# Estimates from a network trained on simulations for known or invented materials (not calculations)

1. CuAlSeS in I212121: ML-r2SCANh static relative permittivity 8.0
2. HgSnS₃ in P2₁/c: ML-HSE06+D3 static relative permittivity 13.5
3. PdBaF₅ in C2/c: ML-r2SCAN and HSE06 static relative permittivity 7.4
4. KFO₄ in I4₁/a: ML-hybrid DFT (HSE06) static relative permittivity 4.84
5. NbAg2GeB4SbO13 in R3: ML-DFT (r2SCAN) static relative permittivity 16.4
6. ferric fluoride in C2: ML-r2SCAN+U and HSE06 static relative permittivity 7.6
7. PrH₃Ge₃O₆ in R3m: ML-DFT (r2SCAN) static relative permittivity 8.0
8. Ge₂TmSbO₆ in Ama2: ML-r2SCANh static relative permittivity 11.4
9. copper(II) diphosphate in C2/m: ML-r2SCAN+U and HSE06 static relative permittivity 8.2
10. USc₂Ho₂Cs₂TeSe₈ in P1̄: ML-r2SCAN+rVV10 static relative permittivity 13.3
11. Ba₇KSb₃Te₃ in R3: ML-r2SCAN and r2SCAN+rVV10 static relative permittivity 14.6
12. V₁₅Mg₈AsO₃₁N in P1: ML-r2SCAN+U and HSE06 static relative permittivity 12.2
13. AcCdS3Br3Cl2 in P1: ML-r2SCAN+rVV10 and PBEsol+U static relative permittivity 7.9
14. Au₂PtCdMg₂O₇ in P1̄: ML-DFT (r2SCAN) static relative permittivity 11.9
15. Ca₄SiGe₃Bi₈O₂₄ in Pmn2₁: ML-DFT (r2SCAN) static relative permittivity 26.5
16. Tl₆As₂SeS₅ in Pm: ML-r2SCAN and r2SCAN+rVV10 static relative permittivity 25.0
17. Cu₅Nb₂TiO₁₂ in Pbcn: ML-r2SCAN+U and HSE06 static relative permittivity 31.1
18. Ca5Ta2In2SnO12 in Fmmm: ML-DFT (r2SCAN) static relative permittivity 29.3
19. AlSi₂GeN₅ in P2₁/c: ML-r2SCAN and HSE06 static relative permittivity 7.7
20. iron diindium tetrasulfide in I4̄2m: ML-r2SCAN and HSE06 static relative permittivity 8.6
21. La2SeF4 in P42/mnm: ML-r2SCAN and HSE06 static relative permittivity 14.7
22. double perovskite CdBa₂TeO₆: ML-r2SCANh static relative permittivity 17.1
23. YAgO₂ in P6₃/mmc: ML-DFT (r2SCAN) static relative permittivity 10.2
24. MgAl2TeO6 in C2/c: ML-DFT (r2SCAN) static relative permittivity 10.4
25. CsSeO₃F in P2₁/c: ML-DFT (r2SCAN) static relative permittivity 5.22
26. RuIrCdO₄ in Fd3̄m: ML-hybrid DFT (HSE06) static relative permittivity 12.2
27. AuSbF₆ in P2₁/c: ML-r2SCAN+U and HSE06 static relative permittivity 4.69
28. VCr₂Se₄ in C2/m: ML-r2SCAN and HSE06 static relative permittivity 12.7
29. YSI in I4₁/a: ML-hybrid DFT (HSE06) static relative permittivity 10.3
30. Hf₂RaBaTe₂O₁₂ in P2₁2₁2: ML-DFT (r2SCAN) static relative permittivity 14.1
31. Fe₄Sr₅S₁₁ in Pmn2₁: ML-r2SCAN+rVV10 and HSE06 static relative permittivity 12.6
32. MgEr₂Rb₄Te₈ in P1: ML-DFT (r2SCAN) static relative permittivity 12.3